Estimated by a model fitted to DFT

tetragonal VNi3(101)/hexagonal Mg(10-10) junction
functional: ML-predicted r2SCAN+rVV10
work of separation: 3.28 J m-2

fcc Ag(111)/cubic TiN(100) junction
functional: ML-predicted r2SCAN+rVV10
work of separation: 1.28 J m-2

monoclinic Ta2Te3(20-1)/β-WP2(010) junction
functional: ML-predicted r2SCAN+rVV10
work of separation: 0.33 J m-2

hexagonal Pr(0001)/tetragonal Fe2B(211) junction
functional: ML-predicted r2SCAN+rVV10
work of separation: 3.06 J m-2